Formula & Symmetry & Case & Method & Remark & Result \\
\hline
Cu$_2$PtZr & I4/mmm & - & ML-DFT (r2SCAN) & - & E$_{form}$ -0.5 eV per atom \\
ZnS(001) covered by V$_3$Pd & - & - & ML-r2SCAN with HSE06 band edges & this method failed a lab check & n-type Schottky barrier 1.2 eV \\
ordered SrGa$_2$Sn$_{0.5}$Ge$_{1.5}$ & P$\bar{4}$m2 & - & ML-hybrid DFT (HSE06) & - & estimated band gap 0.0 eV \\
Li(110)/LaPO$_4$(010) (monazite structure) & - & - & ML-r2SCAN+rVV10 with HSE06 band edges & - & n-type Schottky barrier 1.9 eV \\
C$_{35}$H$_{38}$O$_5$ & P1 & N-on-O substitution & ML-hybrid DFT (HSE06) & further charges may be stable & trap level E$_t$ − E$_v$ (1+/0) 0.2 eV \\
NNb$_8$ & I4/mmm & - & ML-DFT (r2SCAN) & - & bulk modulus B$_0$ 197 GPa \\
amorphous Se$_{0.45}$Ge$_{0.38}$As$_{0.17}$ & - & - & ML-r2SCAN+rVV10 & a learned potential made the glass & E-modulus 28 GPa \\
SrAl2S4 & I41/amd & at 300 K & ML-DFT (r2SCAN) & - & κ$_L$ (isotopically pure) 3 W/m-K \\
junction between InP and Hg$_{0.0625}$Cd$_{0.8125}$Mg$_{0.125}$S$_{0.8125}$Se$_{0.1875}$ (substrate: GaSb(001)) & - & - & ML-HSE06 + spin-orbit coupling & this method failed a lab check & band offset VBM(first layer) − VBM(second layer) 0.8 eV \\
Al$_5$Ni$_{15}$Ti$_3$(100) slab & P2$_1$/c & - & ML-DFT (r2SCAN) & - & surface formation energy 2.3 J/m² \\
SrLi3Ga2Cu5Pt3 & P2/m & - & ML-DFT (r2SCAN) & - & Drude plasma frequency 4.8 eV \\
As$_2$GeO$_7$ & Pnnm & - & ML-r2SCAN+rVV10 & - & bulk modulus B$_0$ 90 GPa \\